# ML estimates (not simulated directly)

Formula; Space group; Functional; Average acoustic velocity [km/s]
monoclinic La2Ag2Sn2Ge3Au4; C2/m, #12; ML-r2SCAN; 1.93
rhombohedral TbCoPd3; R3, #146; ML-r2SCAN; 2.11
Li2Mg3V6Ir2Ru; P1; ML-r2SCAN; 3.32
triclinic CuSb3(AsO4)6; P1, #1; ML-r2SCAN+U; 3.26
orthorhombic Sr3GeS4; Pmn21, #31; ML-r2SCAN+rVV10; 2.87
rhombohedral CoI2; R-3m, #166; ML-r2SCAN+U+rVV10; 1.59
CaTi3Al2; P6/mmm; ML-r2SCAN; 4.47
monoclinic CaAuAl5; P2/m, #10; ML-r2SCAN; 3.56
triclinic TiV5CoO12; P1, #1; ML-r2SCAN+U; 4.11
tetragonal LaPd7Si2; I4/mmm, #139; ML-r2SCAN; 2.42
triclinic Mn10H12ClNO2; P-1, #2; ML-r2SCAN+rVV10; 2.64
tetragonal La4GeSnS2; I-4m2, #119; ML-r2SCAN; 2.82
tetragonal ThMg4Pb3; P4/mmm, #123; ML-r2SCAN; 1.90
TiNb3Al4Mo7Au2; R-3; ML-r2SCAN; 3.38
tetragonal LaTiPd6; P4/mmm, #123; ML-r2SCAN; 2.71
tetragonal Mg2AgAu4In; P4/mmm, #123; ML-r2SCAN; 1.48